Estimates for ideal, clean interfaces

1. monoclinic TaSe₃(101̄) on a zircon-type YVO₄(100) substrate: ML-predicted r²SCAN+rVV10 (remark: this method failed a lab check: work of separation) work of interfacial separation 0.27 J/m2
2. bcc Ra(110) on a tetragonal V₅Si₃(110) substrate: ML-predicted r²SCAN+rVV10 work of interfacial separation 1.81 J/m2
3. orthorhombic LaOS(110) on an orthorhombic AgCu₂PS₄(010) substrate: ML-predicted r²SCAN+rVV10 work of interfacial separation 0.74 J/m2
4. L12 NbIr₃(111) on a trigonal HfS₂(0001) substrate: ML-predicted r²SCAN+rVV10 (remark: this method failed a lab check: work of separation) work of interfacial separation 1.33 J/m2
5. orthorhombic RuB₂(100) on a hexagonal YGa₂(112̄0) substrate: ML-predicted r²SCAN+rVV10 work of interfacial separation 2.72 J/m2
6. hexagonal Hf₂S(0001) on a tetragonal CuInSe₂(101) substrate: ML-predicted r²SCAN+rVV10 (remark: this method failed a lab check: work of separation) work of interfacial separation 2.98 J/m2
7. trigonal NiTe₂(0001) on a C15 MgCu₂(111) substrate: ML-predicted r²SCAN+rVV10 work of interfacial separation 1.52 J/m2
8. Fddd Sc2Se3(001) on C2221 Y3TaO7(100): ML-predicted r²SCAN+rVV10 work of interfacial separation 1.05 J/m2
9. CsCl-type PrCd(111) on a trigonal MgO₂H₂(0001) substrate: ML-predicted r²SCAN+rVV10 (remark: this method failed a lab check: work of separation) work of interfacial separation 0.92 J/m2
10. zircon-type GdVO₄(110) on a tetragonal Sr₄As₂O(001) substrate: ML-predicted r²SCAN+rVV10 work of interfacial separation 0.78 J/m2
11. fcc Ag(111) on a rhombohedral La₄Ti₃O₁₂(0001) substrate: ML-predicted r²SCAN+rVV10 (remark: this method failed a lab check: work of separation) work of interfacial separation 0.72 J/m2
12. cubic HfRu(111) on an orthorhombic Pt₃Ge₂(101) substrate: ML-predicted r²SCAN+rVV10 work of interfacial separation 3.95 J/m2
13. tetragonal CdZnTe₂(100) [zincblende (110)] on a cubic RbCaF₃(110) substrate: ML-predicted r²SCAN+rVV10 work of interfacial separation 0.68 J/m2
14. tetragonal PaAs₂(001) on an orthorhombic LaRh(010) substrate: ML-predicted r²SCAN+rVV10 work of interfacial separation 1.62 J/m2
15. AuCu3-type TmIn₃(100) on a hexagonal Pm(0001) substrate: ML-predicted r²SCAN+rVV10 work of interfacial separation 2.35 J/m2
16. orthorhombic GdAlO₃(100) on a rhombohedral Sr₃P₂O₈(011̄2) substrate: ML-predicted r²SCAN+rVV10 work of interfacial separation 1.85 J/m2